At the ML-HSE06 with spin–orbit coupling level, In0.1875Al0.8125As/In0.6875Al0.3125As on In0.125Al0.875Sb(001) (remark: this method failed a lab check) shows a valence band offset of In0.1875Al0.8125As with respect to In0.6875Al0.3125As of -0.08 eV.